Surrogate-model predictions

Crystal  Space group  System  Theory  Result
alpha-gallium(III) nitride  -  complex of a Zn atom occupying a Ga lattice site and K at an interstitial site (Zn_Ga–K_i)  ML-HSE06  association energy (isolated defects minus complex) for (Zn_Ga-K_i)⁰ from Zn_Ga⁻¹ + K_i⁺¹ 0.72 eV
4H-SiC  P63mc  B on Si's site next to interstitial N  ML-predicted HSE06  association energy (isolated defects minus complex) for EF at midgap 1.66 eV
low quartz (silicon dioxide)  -  complex of a K atom occupying a Si lattice site and a P atom occupying a Si lattice site (K_Si–P_Si)  surrogate HSE06  association energy (isolated defects minus complex) for (K_Si-P_Si)⁰ from K_Si⁻¹ + P_Si⁺¹ 2.09 eV
θ-Al2O3  C2/m  Sc on Al's site next to Si on Al's site  estimated HSE06  association energy (isolated defects minus complex) for EF at midgap 0.08 eV
β-silicon nitride  -  complex of a Lu atom occupying a Si lattice site and a Ta atom occupying a Si lattice site (Lu_Si–Ta_Si)  ML-HSE06  association energy (isolated defects minus complex) for (Lu_Si-Ta_Si)⁻² from Lu_Si⁻¹ + Ta_Si⁻¹ -0.13 eV
HfO2 (hafnium dioxide)  Pca21  complex of a Cd atom occupying a Hf lattice site and an Y atom occupying a Hf lattice site (Cd_Hf–Y_Hf)  estimated HSE06  association energy (isolated defects minus complex) for EF at the CBM -0.25 eV
diamond cubic Si  Fd-3m  Ge on Si's site next to interstitial vanadium (V, which isn't a vacancy)  ML-predicted HSE06  association energy (isolated defects minus complex) for EF at midgap 0.06 eV
zinc-blende GaAs  F-43m  Nb on Ga's site next to interstitial K  surrogate HSE06  association energy (isolated defects minus complex) for EF at the CBM 0.23 eV
ordered Hf0.5Zr0.5O2  Pc  complex of an As atom occupying a Zr lattice site and a Ga atom occupying a Hf lattice site (As_Zr–Ga_Hf), an ordered alloy  ML-estimated HSE06  association energy (isolated defects minus complex) for (As_Zr-Ga_Hf)⁺² from As_Zr⁺¹ + Ga_Hf⁺¹ 0.38 eV